These calculated values have been blurred a little, so none is exact

| Compound | Symmetry | Case | Functional | Remark | Result |
|---|---|---|---|---|---|
| gallium mononitride (GaN) | - | complex formed by a missing Ga atom and a Mg atom occupying a Ga lattice site | approximate hybrid DFT (HSE06) | Mg_Ga–v_Ga(+2) can rearrange into a lower defect; the host may rearrange around Mg_Ga–v_Ga(+2); Mg_Ga–v_Ga can rearrange into a lower defect | binding energy E$_b$ for Fermi energy at the valence band edge (> 0 is attractive) 1.9 eV |
| β-Ga2O3 | C2/m | Ca on Ga's site next to interstitial Ga | approximate hybrid DFT (HSE06) | - | binding energy E$_b$ for neutral pair from neutral constituents (> 0 is attractive) 4.15 eV |
| monoclinic ZrO2 | P21/c | Ga on Zr's site next to Nb on Zr's site | approximate hybrid DFT (HSE06) | the host may rearrange around Ga_Zr–Nb_Zr(+2); the host may rearrange around Ga_Zr(+1) | binding energy E$_b$ for Ga$_\text{Zr}^{+1}$ + Nb$_\text{Zr}^{+1}$ ⇌ (Ga$_\text{Zr}$-Nb$_\text{Zr}$)$^{+2}$ (> 0 is attractive) 0.16 eV |
| elemental silicon (Si) | - | complex formed by a substitutional Sn impurity and a substitutional As impurity | approximate hybrid DFT (HSE06) | - | binding energy E$_b$ for Fermi energy at mid-gap (> 0 is attractive) 0.21 eV |
| ordered Hf$_{0.5}$Zr$_{0.5}$O$_2$ | Pc | complex formed by a Si atom occupying a Hf lattice site and a Si atom occupying a Hf lattice site, chemically ordered alloy | approximate hybrid DFT (HSE06) | - | binding energy E$_b$ for Si$_\text{Hf}^{0}$ + Si$_\text{Hf}^{0}$ ⇌ (Si$_\text{Hf}$-Si$_\text{Hf}$)$^{0}$ (> 0 is attractive) 0.19 eV |
| bixbyite In2O3 | Ia-3 | Ge on In's site next to Mg on In's site | approximate hybrid DFT (HSE06) | - | binding energy E$_b$ for neutral pair from neutral constituents (> 0 is attractive) 2.64 eV |
| 4H-carborundum | - | complex formed by a native C interstitial and a Sc atom occupying a Si lattice site | approximate hybrid DFT (HSE06) | - | binding energy E$_b$ for Sc$_\text{Si}^{-1}$ + C$_\text{i}^{+1}$ ⇌ (Sc$_\text{Si}$-C$_\text{i}$)$^{0}$ (> 0 is attractive) 1 eV |
| alpha-Al2O3 | R-3c | La on Al's site next to Si on Al's site | approximate hybrid DFT (HSE06) | - | binding energy E$_b$ for La$_\text{Al}^{+1}$ + Si$_\text{Al}^{+1}$ ⇌ (La$_\text{Al}$-Si$_\text{Al}$)$^{+2}$ (> 0 is attractive) -0.13 eV |